Machine-learning estimates, not calculations

Q: What does surrogate HSE06 give for the K_Hf-N_O complex in monoclinic HfO2?
A: The stabilization energy of the pair in K_Hf(-1) + N_O(+4) → K_Hf–N_O(+3) is 3.41 eV.

Q: What does ML-HSE06 give for O on C's site next to interstitial Li in C (Fd-3m)?
A: The binding energy, neutral complex from neutral partners is 4.55 eV.

Q: What does ML-predicted HSE06 give for substitutional Al on the C sublattice next to an extra, interstitial Cr atom in 4H-SiC (P63mc)?
A: The energy gain upon Al_C(0) + Cr_i(+2) → Al_C–Cr_i(+2) is 1.36 eV.

Task: estimate the ML-estimated HSE06 result for interstitial Ni paired with an O_i interstitial in zinc-blende GaAs.
Answer: binding energy (positive if they attract) (between neutral defects) 0.33 eV